Machine-learning estimates, not calculations

1. P2/c GdTaO4(11-1) on Fm-3m KCl(110): ML-r2SCAN+rVV10 work of separation 0.52 J m⁻²
2. Cmmm Ta5B6(010) on Pnnm NiSb2(010): ML-r2SCAN+rVV10 work of separation 1.86 J m⁻²
3. P4/mcc NbTe4(110) on Fm-3m TaC(100): ML-r2SCAN+rVV10 work of separation 0.79 J m⁻²
4. Pm-3m TiRe(110) on I41md NbAs(103): ML-r2SCAN+rVV10 work of separation 3.96 J m⁻²
5. Fm-3m ScSe(100) on Fm-3m PtIn2(111): ML-r2SCAN+rVV10 work of separation 1.12 J m⁻²
6. hexagonal TaSi2(0001)/rhombohedral MoS2(0001): ML-r2SCAN+rVV10 (remark: this method failed a lab check: work of separation) work of separation 0.73 J m⁻²
7. I4/mmm NbGa3(101) on P2/c MgWO4(010): ML-r2SCAN+rVV10 (remark: this method failed a lab check: work of separation) work of separation 0.6 J m⁻²
8. cubic V3Sb(100)/orthorhombic BaCl2(100): ML-r2SCAN+rVV10 (remark: this method failed a lab check: work of separation) work of separation 0.93 J m⁻²
9. fcc Pd(100)/cubic ZnS(100): ML-r2SCAN+rVV10 (remark: this method failed a lab check: work of separation) work of separation 2.29 J m⁻²
10. cubic AcH2(110)/hexagonal Ti2AlC(0001): ML-r2SCAN+rVV10 work of separation 1.43 J m⁻²
11. rock-salt ThP(100)/β-Mo2N(001): ML-r2SCAN+rVV10 work of separation 2.89 J m⁻²
12. C15 ScNi2(100)/cubic TiN(100): ML-r2SCAN+rVV10 work of separation 2.42 J m⁻²
13. cubic BaSnO3(100)/cuprite Cu2O(110): ML-r2SCAN+rVV10 work of separation 1.86 J m⁻²
14. cementite-type Cr3C(010)/orthorhombic GeSe(100): ML-r2SCAN+rVV10 (remark: this method failed a lab check: work of separation) work of separation 3.13 J m⁻²
15. F-43m ScNiSb(100) on I41/amd ThCl4(001): ML-r2SCAN+rVV10 work of separation 0.76 J m⁻²
16. cubic LaRu2(110)/hexagonal Ti(10-11): ML-r2SCAN+rVV10 work of separation 4.78 J m⁻²
17. cubic SrHg(110)/rhombohedral NaInSe2(10-14): ML-r2SCAN+rVV10 (remark: this method failed a lab check: work of separation) work of separation 1.03 J m⁻²
18. Li(110) on C(0001) (graphite structure): ML-r2SCAN+rVV10 (remark: this method failed its lab check) work of separation 0.75 J m⁻²
19. cubic InP(110)/tetragonal Cu2CdSiTe4(110): ML-r2SCAN+rVV10 work of separation 0.81 J m⁻²
20. bcc W(100)/hexagonal Tm(10-10): ML-r2SCAN+rVV10 work of separation 3.86 J m⁻²
21. cubic BaTe(100)/cubic Rb2O(110): ML-r2SCAN+rVV10 work of separation 0.59 J m⁻²
22. Fe(110) on Li-ended LiAlO2(101) (γ-LiAlO2 structure): ML-r2SCAN+rVV10 (remark: this method failed a lab check: a work of adhesion's change between two substrates) work of separation 1 J m⁻²
23. Fm-3m NbN(100) on Im-3m Ta(100): ML-r2SCAN+rVV10 work of separation 2.91 J m⁻²
24. CsCl-type LiTl(111)/fcc Pt(100): ML-r2SCAN+rVV10 work of separation 3.55 J m⁻²
25. Fddd TiSi2(111) on P63/mmc Ti3Al(10-10): ML-r2SCAN+rVV10 work of separation 3.9 J m⁻²
26. rhombohedral MoS2(0001)/orthorhombic ThS2(001): ML-r2SCAN+rVV10 work of separation 0.4 J m⁻²
27. Pmmn TaNi3(010) on P-421m BaS3(100): ML-r2SCAN+rVV10 (remark: this method failed a lab check: work of separation) work of separation 3.24 J m⁻²
28. Pm-3m TmIn3(100) on R-3m PdCoO2(0001): ML-r2SCAN+rVV10 work of separation 4.27 J m⁻²
29. C49 ZrSi2(010)/orthorhombic CaTi2O4(010): ML-r2SCAN+rVV10 work of separation 2.29 J m⁻²
30. hexagonal PdTe(0001)/orthorhombic TlAgTe(001): ML-r2SCAN+rVV10 (remark: this method failed a lab check: work of separation) work of separation 1.07 J m⁻²
31. antiperovskite Ti3InN(111)/trigonal Ti3O(0001): ML-r2SCAN+rVV10 work of separation 4.88 J m⁻²
32. Pbam Ru5Si3(010) on P6/mmm ThNi2(10-10): ML-r2SCAN+rVV10 work of separation 4.91 J m⁻²